Please note that all values here are machine-learned estimates of the indicated method's results, not actual calculations or measurements. Some random noise has been added.

For the relaxed work of separation for Mo (110) in contact with ZrC (110) (rock salt structure) across an interface containing an amount of F equivalent to 0.89 ML (remark: not checked against measurements), the surrogate r2SCAN value is 1.87 J/m^2.
In the surrogate HSE06 description of the S_Te–W_i center in zinc-blende ZnTe, the binding energy of the complex for neutral defects (energy released on pairing) is about 0.0 eV.
Here the relaxed work of separation for NiAl (110)/MgF2 (100) (rutile structure) with an amount of F equivalent to 0.21 ML between film and substrate (remark: not checked against measurements) is given by surrogate r2SCAN as 0.9 J/m^2.
For one Li atom in an interstitial position at the plane of contact between Hf5Ge3 (Mn5Si3 type) and Si (110) (remark: an idealized interface), we find the surrogate r2SCAN interfacial segregation energy (energy at the preferred interface site, taking the semiconductor interior as zero) to be -1.04 eV.
